{"compound": "Si3V2N5", "space_group": "#194", "method": "ML-r²SCAN", "energy by which FM order is favored over the best competing order [meV per magnetic atom]": -80}
{"compound": "Ti4AuC2S", "space_group": "P-6m2", "method": "ML-r²SCAN", "bulk-to-shear modulus ratio": 1.9}